Source of all values: a machine-learned model estimating the named method's output, not calculations or measurements. Some random noise has been added.

The ML-HSE06 prediction for the complex binding energy (sum of the two neutral formation energies minus that of the neutral pair) of the nearest-neighbour pair of substitutional Se on the Ge site and one Be atom in place of a host Ge atom in germanium is 2.1 eV.
The entry for a single Mg atom replacing Ge immediately neighbouring the S interstitial in Ge (Fd-3m) records the ML-HSE06 neutral-state binding energy as 1.4 eV.
Property: neutral-pair binding energy; system: a defect pair in SiGe, ordered as zinc blende (the real alloy is random) with In occupying one Ge site next to substitutional F on the Ge site; ML-HSE06 value: 1.12 eV.
Within ML-HSE06, the pairwise binding energy for a vacancy on the Ge sublattice and the C_Ge substitutional defect on neighbouring sites in SiGe (F-43m) (remark: all defects neutral) comes to -0.1 eV.
